Properties predicted by machine learning for known or invented materials (not first-principles results).

crystal & space group & system & method & solution energy relative to the elemental solute [eV] \\
\hline
Mo & Im-3m & dilute-limit Cu incorporation & ML-r²SCAN & 1.1 \\
Cr & Im-3m & dilute Ta solute & ML-r²SCAN & 0.6 \\
Hf & Fm-3m & dilute-limit Si incorporation & ML-r²SCAN & -0.5 \\
Cu & I4/mmm & dilute-limit Au incorporation & ML-r²SCAN & 0.1 \\